Estimates, from a fitted model

Columns: ML-estimated highest phonon frequency [cm-1]; ML-estimated linear thermal expansion coefficient [10⁻⁶/K]; ML-estimated mean atomic volume [Å³/atom]
Fe2HgSe4: 275, 13, 23
KAg(CO)2: 1778, 25, 16.3
V0.97Ti0.03As [Pnma, No. 62]: 311, 11, 15.3
Na3InSe3: 243, 25, 27
LiCoAs: 365, 19, 14.1
CsFeO2: 708, 15, 18.6
yttrium(III) telluride: 178, 12, 34
PbWS4: 489, 14, 23
Ba2NiO6S: 1056, 14, 13.9
potassium hexafluorostannate: 576, 29, 15.2
Rb2La2Zr3Se10: 265, 17, 30
Rb4HgBr6: 163, 37, 37
Rb2Cr(WO4)2: 954, 13, 16.1
Zn0.982In2.006Al0.004Y0O4: 624, 7.5, 12.6
PdSc2Nb2 [P-3m1, No. 164]: 255, 10, 19.3
BiLiSe2 [R3m]: 235, 21, 24
Pb0.7Sn0.3Tb [Fm-3m, No. 225]: 149, 14, 28
TaFeMoO7: 986, 1.5, 15.0
Li2VPO6: 1185, 14, 11.0
rubidium hexachlorotechnetate(IV): 352, 34, 28
Cs3ReO8: 925, 37, 19.2
CoMoSb: 277, 10, 16.7
CsAgP2C2: 1739, 21, 30
KBr0.1I0.9: 115, 41, 43
LuSBr: 304, 15, 28
BaAu2(SeO4)4 [C2/m, No. 12]: 954, 20, 16.0
Ag2MoS3.96O0.04: 539, 17, 24
Ba3La3Al5Sb2O20: 842, 9, 13.3
Sr4SeN2: 431, 15, 24
RbCr4InO8: 712, 9, 11.7
Ba2CaSO6: 954, 13, 14.0
CsNbGe3O9: 991, 5.3, 15.9